1. Sr2CeHN2(101) in #1, from the bulk band edges: ML-DFT-r2SCAN ionization potential 2.37 eV
2. KCe2V2AgCl12 in #2: ML-r²SCAN+U ΔHf -2.03 eV per atom
3. La2Mn2C3 in #8: ML-DFT-r2SCAN ΔHf -0.19 eV per atom
4. GaAs/AlAs0.875P0.125 on Al0.9375Ga0.0625As(001): ML-HSE06 with spin–orbit coupling (remark: this method failed a lab check) band offset VBM(first layer) − VBM(second layer) 0.64 eV
5. PrAu2Ga2 in #129: ML-DFT-r2SCAN bare plasma frequency ωpl 5.20 eV
6. SrSbSe3 in Pmna, neutral Sb vacancy, Sb-rich: ML-r²SCAN+rVV10 defect formation enthalpy ΔHf 1.78 eV
7. Nb2Sn in #136: ML-DFT-r2SCAN bare plasma frequency ωpl 2.64 eV
8. PdSn/4H-SiC(000-1): ML-r²SCAN with HSE06 band edges (remark: this method failed a lab check) Schottky barrier to the conduction band 1.40 eV
9. Ba2IrPdAl6 in #166: ML-DFT-r2SCAN compression modulus 74 GPa
10. non-crystalline iron-cobalt-boron (41 at.% Fe, 28 at.% Co and 31 at.% B): ML-DFT-r2SCAN (remark: a learned potential made the glass) formation energy per atom (E_form) -0.03 eV per atom
11. CaMg2MnS4 in I4/mmm: ML-DFT-r2SCAN ΔHf -1.65 eV per atom
12. Y23.4B10.9Ge4.7O60.9 glass: ML-DFT-r2SCAN (remark: a learned potential made the glass) total dielectric constant (electronic + ionic) 13.5
13. CaZr(AsO4)2 in #12: ML-DFT-r2SCAN low-frequency dielectric constant 13.2
14. UMnZn2 in Cmmm: ML-DFT-r2SCAN estimated energy band gap 0.00 eV
15. FeSn2SbO8(010) in #71: ML-r²SCAN+U ionization potential 7.62 eV
16. KInH4 in P4/mmm: ML-DFT-HSE06 estimated energy band gap 2.61 eV
17. interface of Al0.25Ga0.75As0.875P0.125 with In0.5625Ga0.4375P on a (001) GaP substrate: ML-HSE06 with spin–orbit coupling (remark: this method failed a lab check) band offset VBM(first layer) − VBM(second layer) 0.26 eV
18. Ga7CoO12 in P-1, Ni on Co's site: ML-r²SCAN with HSE06 band edges (remark: further charges may be stable) trap level Et − Ev (+/0) 1.12 eV
19. Cu(001)/MgCO3(10−14) interface: ML-r²SCAN+rVV10 with HSE06 band edges Schottky barrier to the conduction band 2.53 eV
20. RbV4CrInO11 in #13: ML-r²SCAN+U compression modulus 75 GPa
21. interface of NaTaO3 with LaLuO3 on a (001) LaScO3 substrate: an ML model of a dielectric-dependent hybrid with spin–orbit coupling (remark: this method failed a lab check) band offset VBM(first layer) − VBM(second layer) -0.35 eV
22. SbPoCl in #186: ML-r²SCAN+rVV10 me* 0.163 m₀
23. Ag2SiSe2S(110) in #36, from the bulk band edges: ML-r²SCAN+rVV10 ionization potential 5.69 eV
24. Ga3AsS3 in R3m, (11-20) surface: ML-r²SCAN+rVV10 ionization potential 5.99 eV
25. C9H9ClN4O in #2: ML-DFT-r2SCAN ΔHf -0.09 eV per atom
26. Ag(100)–1L-MoTe2 interface: ML-r²SCAN+rVV10 with HSE06 band edges (remark: this method failed a lab check) Schottky barrier to the conduction band 0.47 eV
27. Ca5Gd4Ti2O19 in F-43m: ML-DFT-r2SCAN mh* 3.5 m₀
28. KNdS2 in R-3m, Br on S's site, in the growth that favours it most: ML-r²SCAN+rVV10 with HSE06 band edges (remark: further charges may be stable) ΔHf (EF = E_VBM + Eg/2) -0.57 eV
29. Sr3AsBr3(210) in #221: ML-r²SCAN+rVV10 surface energy per unit area 0.60 J m⁻²
30. Al32.8Ga4.8La2.4O60 glass: ML-r²SCAN+rVV10 (remark: a learned potential made the glass) modulus of elasticity 143 GPa
31. Mn4CoNi3As4 in P-43m, (100) surface: ML-r²SCAN+rVV10 surface energy per unit area 1.68 J m⁻²
32. TbPO4(100) [I4_1/amd]/Gd2Ti2O7(110) [Fd-3m]: ML-r²SCAN+rVV10 (remark: this method failed a lab check) ideal work of separation 0.99 J m⁻²